# ML estimates for real and hypothetical materials

ML-DFT-r2SCAN run on monoclinic Au₆VGe in C2/m finished: cohesive energy per atom with spin-orbit coupling (SOC) = 3.75 eV atom⁻¹
ML-r2SCAN+rVV10, against HSE06's band edges run on tetragonal GaMg₂AgTe₄ in I4̄2m, Ni substitutional on Ga finished: depth ΔE of the deepest defect level from the closer of E_c and E_v = 0.76 eV